Machine-learning estimates, not calculations

Task: estimate the estimated r2SCAN+rVV10 result for the platinum diselenide (0001) (P-3m1)/tantalum digermanide (10-10) (P6<sub>2</sub>22) interface.
Answer: work of separation 1.27 J/m²

Task: estimate the estimated r2SCAN+rVV10 result for Fd-3m Ti2C(110) on F-43m SiC(110) (remark: this method failed a lab check: work of separation).
Answer: work of separation 5.03 J/m²

Q: What does estimated r2SCAN+rVV10 give for the SrSi<sub>6</sub>N<sub>8</sub> (010) (Imm2)/lead(II) oxide (100) (Pbcm) interface?
A: The work of separation is 0.42 J/m².

Q: What does estimated r2SCAN+rVV10 give for the tungsten disilicide (110) (I4/mmm)/Gd<sub>2</sub>BiO<sub>2</sub> (103) (I4/mmm) interface?
A: The work of separation is 1.84 J/m².

Q: What does estimated r2SCAN+rVV10 give for the HoNiSb (110) (F-43m)/germanium monosulfide (100) (Pnma) interface?
A: The work of separation is 1.03 J/m².

Task: estimate the estimated r2SCAN+rVV10 result for Fm-3m Ag(100) on I-42d ZnSnAs2(100) (remark: this method failed a lab check: work of separation).
Answer: work of separation 1.26 J/m²

Q: What does estimated r2SCAN+rVV10 give for the trititanium aluminide (10-10) (P6<sub>3</sub>/mmc)/RbNdSe<sub>2</sub> (10-14) (R-3m) interface (remark: this method failed a lab check: work of separation)?
A: The work of separation is 1.55 J/m².

Q: What does estimated r2SCAN+rVV10 give for the VTc (110) (Pm-3m)/RbHoSe<sub>2</sub> (10-14) (R-3m) interface (remark: this method failed a lab check: work of separation)?
A: The work of separation is 1.48 J/m².

Q: What does estimated r2SCAN+rVV10 give for the antimony (01-15) (R-3m)/Pt<sub>3</sub>Ge (211) (I4/mcm) interface?
A: The work of separation is 1.76 J/m².

Task: estimate the estimated r2SCAN+rVV10 result for Fm-3m Ag(111) on P-6m2 ZrTe(10-11).
Answer: work of separation 1.81 J/m²

Q: What does estimated r2SCAN+rVV10 give for the titanium dioxide (001) (brookite structure)/silver (001) interface (remark: this method failed a lab check: a work of adhesion's change between two substrates)?
A: The work of separation is 0.73 J/m².

Task: estimate the estimated r2SCAN+rVV10 result for the dititanium nitride (110) (P4<sub>2</sub>/mnm)/lead iodide (0001) (P6<sub>3</sub>mc) [4H polytype] interface (remark: this method failed a lab check: work of separation).
Answer: work of separation 1.33 J/m²